Approximate values from a learned model for known or invented materials (not simulated directly):

Task: estimate the ML-r2SCAN+rVV10 result for glassy 90GeO2–10TeO2 (mol%) (remark: a learned potential made the glass).
Answer: formation energy -1.66 eV/atom

Task: estimate the ML-r2SCAN+rVV10 result for glassy 91Ta2O5–9Nb2O5 (mol%) (remark: a learned potential made the glass).
Answer: formation energy -3.01 eV/atom

Task: estimate the ML-r2SCAN+rVV10 result for amorphous Si58Al42 oxynitride with 43% N (remark: a learned potential made the glass).
Answer: formation energy -2.17 eV/atom

Task: estimate the ML-r2SCAN+rVV10 result for amorphous Zn41Ge23Sn19In17 oxide (remark: a learned potential made the glass).
Answer: formation energy -1.70 eV/atom

Q: What does ML-r2SCAN+rVV10 give for amorphous Ta61Ni20Al19 oxide (remark: a learned potential made the glass)?
A: The formation energy is -2.91 eV/atom.

Q: What does ML-DFT (r2SCAN) give for melt-quenched amorphous W68B26Fe6 (remark: a learned potential made the glass)?
A: The formation energy is 0.14 eV/atom.

Task: estimate the ML-DFT (r2SCAN) result for amorphous W60B17Mo11N12 (remark: a learned potential made the glass).
Answer: formation energy 0.11 eV/atom

Task: estimate the ML-r2SCAN+rVV10 result for glassy Mg0.74B0.14Y0.12O0.452N0.452 (remark: a learned potential made the glass).
Answer: formation energy -1.93 eV/atom

Task: estimate the ML-r2SCAN+rVV10 result for glassy Ge31S41Te28 (remark: a learned potential made the glass).
Answer: formation energy -0.15 eV/atom

Task: estimate the ML-r2SCAN+rVV10 result for glassy Si36B64 (mass density 2.292 g cm⁻³) (remark: a learned potential made the glass).
Answer: formation energy 0.31 eV/atom

Q: What does ML-r2SCAN+rVV10 give for glassy 71.8TeO2–28.2Ta2O5 (mol%) (remark: a learned potential made the glass)?
A: The formation energy is -2.01 eV/atom.

Task: estimate the ML-r2SCAN+rVV10 result for amorphous Sr46Ag30Ba20In4 oxide (remark: a learned potential made the glass).
Answer: formation energy -2.13 eV/atom

Task: estimate the ML-r2SCAN+rVV10 result for glassy Zn0.68Y0.32O1.026N0.089 (remark: a learned potential made the glass).
Answer: formation energy -2.25 eV/atom

Q: What does ML-r2SCAN+rVV10 give for glassy As31Te69 (remark: a learned potential made the glass)?
A: The formation energy is 0.13 eV/atom.

Q: What does ML-r2SCAN+rVV10 give for amorphous Bi56Nb29Hf15 oxide (remark: a learned potential made the glass)?
A: The formation energy is -2.26 eV/atom.

Q: What does ML-r2SCAN+rVV10 give for glassy Si73Y14H6C7 (mass density 2.537 g cm⁻³) (remark: a learned potential made the glass)?
A: The formation energy is 0.01 eV/atom.

Q: What does ML-r2SCAN+rVV10 give for glassy Hf0.85Sc0.08Al0.07O1.376N0.366 (remark: a learned potential made the glass)?
A: The formation energy is -3.26 eV/atom.

Q: What does ML-r2SCAN+rVV10 give for glassy Si0.66Al0.25Li0.09O1.265N0.316 (remark: a learned potential made the glass)?
A: The formation energy is -2.56 eV/atom.

Task: estimate the ML-r2SCAN+rVV10 result for glassy Zr0.53Hf0.32Sr0.15O0.925N0.617 (remark: a learned potential made the glass).
Answer: formation energy -2.80 eV/atom

Task: estimate the ML-r2SCAN+rVV10 result for glassy 75.3HfO2–21.6BaO–3.1Ta2O5 (mol%) (remark: a learned potential made the glass).
Answer: formation energy -3.63 eV/atom

Q: What does ML-r2SCAN+rVV10 give for glassy As35Ge24Te20Se21 (remark: a learned potential made the glass)?
A: The formation energy is 0.02 eV/atom.

Task: estimate the ML-r2SCAN+rVV10 result for amorphous Si34Pb15Te51 (remark: a learned potential made the glass).
Answer: formation energy -0.03 eV/atom

Q: What does ML-r2SCAN+rVV10 give for glassy 47SnO2–35GeO2–18WO3 (mol%) (remark: a learned potential made the glass)?
A: The formation energy is -1.79 eV/atom.

Q: What does ML-DFT (r2SCAN) give for melt-quenched amorphous Co72Fe7B21 (remark: a learned potential made the glass)?
A: The formation energy is 0.02 eV/atom.

Q: What does ML-r2SCAN+rVV10 give for glassy C49Si35Mo16 (mass density 2.404 g cm⁻³) (remark: a learned potential made the glass)?
A: The formation energy is 0.32 eV/atom.

Q: What does ML-r2SCAN+rVV10 give for glassy Si46H23C31 (mass density 2.187 g cm⁻³) (remark: a learned potential made the glass)?
A: The formation energy is 0.17 eV/atom.

Task: estimate the ML-r2SCAN+rVV10 result for amorphous Hf56La36Al8 oxide (remark: a learned potential made the glass).
Answer: formation energy -3.73 eV/atom

Task: estimate the ML-DFT (r2SCAN) result for amorphous Fe49B33Te18 (remark: a learned potential made the glass).
Answer: formation energy 0.13 eV/atom

Q: What does ML-DFT (r2SCAN) give for glassy P84Ta16 (remark: a learned potential made the glass)?
A: The formation energy is -0.15 eV/atom.

Task: estimate the ML-r2SCAN+rVV10 result for glassy Zr22S26Bi31Se21 (remark: a learned potential made the glass).
Answer: formation energy -0.75 eV/atom

Q: What does ML-DFT (r2SCAN) give for melt-quenched amorphous Co63Mo11B12Ge14 (remark: a learned potential made the glass)?
A: The formation energy is 0.06 eV/atom.

Q: What does ML-DFT (r2SCAN) give for amorphous Fe35W49B16 (remark: a learned potential made the glass)?
A: The formation energy is 0.23 eV/atom.